| crystal | functional | remark | result |
|---|---|---|---|
| amorphous Si50Ta26Y14Ti10 oxide | ML-HSE06 | a learned potential made the glass | estimated gap with tail states 4.76 eV |
| amorphous Si64Mg36 oxide | ML-r2SCAN | a learned potential made the glass | estimated gap with tail states 4.35 eV |
| non-crystalline germanium-tellurium-selenium (36 at.% Ge, 56 at.% Te and 8 at.% Se) | ML-HSE06 | a learned potential made the glass | estimated gap without tail states 1.27 eV |
| non-crystalline Ge9Sb | ML-HSE06 | a learned potential made the glass | estimated gap without tail states 1.47 eV |
| non-crystalline gallium-arsenic-selenium (9 at.% Ga, 39 at.% As and 52 at.% Se) | ML-HSE06 | a learned potential made the glass | estimated gap without tail states 2.05 eV |
| non-crystalline gallium-germanium-silicon-tellurium (6 at.% Ga, 19 at.% Ge, 21 at.% Si and 54 at.% Te) | ML-HSE06 | a learned potential made the glass | estimated gap without tail states 1.53 eV |
| amorphous As17Te69Ge14 | ML-r2SCAN+D3 | a learned potential made the glass | estimated gap without tail states 0.98 eV |
| amorphous Ge27Si16As5Te38Se14 | ML-HSE06 | a learned potential made the glass | estimated gap without tail states 1.57 eV |
| non-crystalline Si27.3Ta4Sc1.6O67.1 | ML-HSE06 | a learned potential made the glass | estimated gap with tail states 5.53 eV |
| non-crystalline Ta14.9Al12.3Si4.6La1.3O66.9 | ML-HSE06 | a learned potential made the glass | estimated gap with tail states 4.95 eV |
| amorphous Si46Y43Pa11 oxynitride with 29% N | ML-HSE06 | a learned potential made the glass | estimated gap with tail states 3.88 eV |
| amorphous S42Ta34Y24 oxide | ML-HSE06 | a learned potential made the glass | estimated gap with tail states 4.92 eV |
| non-crystalline germanium-arsenic-antimony-selenium (11 at.% Ge, 25 at.% As, 15 at.% Sb and 49 at.% Se) | ML-r2SCAN+D3 | a learned potential made the glass | estimated gap without tail states 1.53 eV |
| amorphous La59Si30Sc11 oxynitride with 20% N | ML-HSE06 | a learned potential made the glass | estimated gap with tail states 4.13 eV |
| amorphous Al38Ge32Sc30 oxynitride with 21% N | ML-HSE06 | a learned potential made the glass | estimated gap with tail states 4.08 eV |
| non-crystalline Y18.5Si11.3Sc7.9O62.3 | ML-r2SCAN | a learned potential made the glass | estimated gap with tail states 4.42 eV |
| amorphous Sc87Ta13 oxide | ML-HSE06 | a learned potential made the glass | estimated gap with tail states 4.94 eV |
| non-crystalline Al24.3Ta6.9Si5.1O63.8 | ML-HSE06 | a learned potential made the glass | estimated gap with tail states 5.11 eV |
| amorphous Mg45Si26Al15Ta14 oxide | ML-r2SCAN | a learned potential made the glass | estimated gap with tail states 4.14 eV |
| amorphous Sb73Ta20Y7 oxide | ML-HSE06 | a learned potential made the glass | estimated gap with tail states 3.77 eV |
| non-crystalline GeTe2Se | ML-HSE06 | a learned potential made the glass | estimated gap without tail states 1.52 eV |
| amorphous As59Al27Ti14 oxide | ML-HSE06 | a learned potential made the glass | estimated gap with tail states 4.45 eV |
| non-crystalline Si22.8Ta9.5Y1.7O54.1N11.9 | ML-r2SCAN | a learned potential made the glass | estimated gap with tail states 2.80 eV |
| non-crystalline germanium-arsenic-tellurium-selenium (19 at.% Ge, 24 at.% As, 39 at.% Te and 18 at.% Se) | ML-HSE06 | a learned potential made the glass | estimated gap without tail states 1.54 eV |
| amorphous Sb20P11S53Se16 | ML-r2SCAN+D3 | a learned potential made the glass | estimated gap without tail states 1.63 eV |
| non-crystalline Si25.2Al7La2.8O65 | ML-r2SCAN | a learned potential made the glass | estimated gap with tail states 4.42 eV |
| non-crystalline La16.9Si11.7Al9O62.3 | ML-r2SCAN | a learned potential made the glass | estimated gap with tail states 4.41 eV |
| non-crystalline gallium-silicon-selenium (12 at.% Ga, 31 at.% Si and 57 at.% Se) | ML-r2SCAN+D3 | a learned potential made the glass | estimated gap without tail states 2.06 eV |
| non-crystalline Al27.7Si9.1Ti1.1O62 | ML-HSE06 | a learned potential made the glass | estimated gap with tail states 4.75 eV |
| non-crystalline Al18.1Y8.7Si8.7Ti2.3O62.2 | ML-HSE06 | a learned potential made the glass | estimated gap with tail states 4.81 eV |
| non-crystalline Si19.2Y13.7Mg4.1O63 | ML-r2SCAN | a learned potential made the glass | estimated gap with tail states 4.62 eV |
| non-crystalline Y16.5Si12.4La8.6O62.5 | ML-r2SCAN | a learned potential made the glass | estimated gap with tail states 4.42 eV |